Within ML-r2SCAN, largely disordered LaPb on amorphous ZrO2 with 7 O/nm² between them (remark: a learned potential made the glass) is found to have an unrelaxed work of adhesion of 3.65 J/m2.

PdHf in contact with amorphous Al2O3 was studied in ML-r2SCAN (remark: a learned potential made the glass), where its unrelaxed work of adhesion equals 2.74 J/m2.

Within ML-r2SCAN, largely disordered LuZn in contact with amorphous ZrO2 (remark: a learned potential made the glass) is found to have an unrelaxed work of adhesion of 4.37 J/m2.

crystalline MoTiN2 in contact with amorphous HfO2, with 2 interfacial O atoms per nm² was studied in ML-r2SCAN (remark: a learned potential made the glass), where its unrelaxed work of adhesion equals 3.54 J/m2.

Within ML-r2SCAN, crystalline IrZrC2 in contact with amorphous HfO2, with 4.5 interfacial O atoms per nm² (remark: a learned potential made the glass) is found to have an unrelaxed work of adhesion of 3.25 J/m2.

Within ML-r2SCAN, Sr3Fe in contact with amorphous Al2O3, with 7 interfacial O atoms per nm² (remark: a learned potential made the glass) is found to have an unrelaxed work of adhesion of 2.27 J/m2.

Within ML-r2SCAN, crystalline RhW in contact with amorphous HfO2 (remark: a learned potential made the glass) is found to have an unrelaxed work of adhesion of 2.60 J/m2.

Within ML-r2SCAN, largely disordered BaAl in contact with amorphous HfSiO4, with 2 interfacial O atoms per nm² (remark: a learned potential made the glass) is found to have an unrelaxed work of adhesion of 2.28 J/m2.

Within ML-r2SCAN, Ba3Sc in contact with amorphous Al2O3 (remark: a learned potential made the glass) is found to have an unrelaxed work of adhesion of 2.72 J/m2.

Al3Pd in contact with amorphous ZrO2, with 2 interfacial O atoms per nm² was studied in ML-r2SCAN (remark: a learned potential made the glass), where its unrelaxed work of adhesion equals 2.78 J/m2.

Rh3Au in contact with amorphous HfO2 was studied in ML-r2SCAN (remark: a learned potential made the glass), where its unrelaxed work of adhesion equals 1.22 J/m2.

Within ML-r2SCAN, Al3Ge in contact with amorphous HfSiO4 (remark: a learned potential made the glass) is found to have an unrelaxed work of adhesion of 1.22 J/m2.

Within ML-r2SCAN, MoSi in contact with amorphous Al2O3 (remark: a learned potential made the glass) is found to have an unrelaxed work of adhesion of 1.13 J/m2.

Sr3Mo in contact with amorphous HfO2 was studied in ML-r2SCAN (remark: a learned potential made the glass), where its unrelaxed work of adhesion equals 2.67 J/m2.

Within ML-r2SCAN, Nb3Ru in contact with amorphous SiO2 (remark: a learned potential made the glass) is found to have an unrelaxed work of adhesion of 2.06 J/m2.

La3Ti in contact with amorphous ZrO2, with 7 interfacial O atoms per nm² was studied in ML-r2SCAN (remark: a learned potential made the glass), where its unrelaxed work of adhesion equals 3.88 J/m2.

Within ML-r2SCAN, Al in contact with amorphous ZrO2, with 7 interfacial O atoms per nm² (remark: a learned potential made the glass) is found to have an unrelaxed work of adhesion of 3.60 J/m2.

crystalline Pt3Ru in contact with amorphous HfO2 was studied in ML-r2SCAN (remark: a learned potential made the glass), where its unrelaxed work of adhesion equals 1.48 J/m2.

Within ML-r2SCAN, PtMo on amorphous SiO2 (remark: a learned potential made the glass) is found to have an unrelaxed work of adhesion of 0.96 J/m2.

crystalline NiHf in contact with amorphous Al2O3, with 2 interfacial O atoms per nm² was studied in ML-r2SCAN (remark: a learned potential made the glass), where its unrelaxed work of adhesion equals 3.56 J/m2.

crystalline Ru3Ir in contact with amorphous Al2O3, with 2 interfacial O atoms per nm² was studied in ML-r2SCAN (remark: a learned potential made the glass), where its unrelaxed work of adhesion equals 1.39 J/m2.

MgPb in contact with amorphous Al2O3 was studied in ML-r2SCAN (remark: a learned potential made the glass), where its unrelaxed work of adhesion equals 1.23 J/m2.

Within ML-r2SCAN, largely disordered Lu in contact with amorphous HfSiO4 (remark: a learned potential made the glass) is found to have an unrelaxed work of adhesion of 4.14 J/m2.

largely disordered Zn3Ir in contact with amorphous Al2O3 was studied in ML-r2SCAN (remark: a learned potential made the glass), where its unrelaxed work of adhesion equals 1.42 J/m2.